Estimates for ideal, clean interfaces

| Compound | Method | Remark | Ideal work of separation [J m-2] |
|---|---|---|---|
| tungsten dioxide (111) (tugarinovite structure) with a zinc (0001) overlayer | ML-estimated r2SCAN+rVV10 | this method has passed no lab check, and failed one on pairs that react | 0.88 |
| indium (110) (I4/mmm)/tungsten mononitride (0001) (P6̄m2) interface | ML-estimated r2SCAN+rVV10 | - | 3.09 |
| Sr₃P₄ (100) (Fdd2)/indium phosphide (100) (F4̄3m) interface | ML-estimated r2SCAN+rVV10 | - | 1.65 |
| lead(II) oxide (001) (litharge structure) with a cerium (111) overlayer | ML-estimated r2SCAN+rVV10 | this method failed a lab check: a work of adhesion's change between two substrates | 0.7 |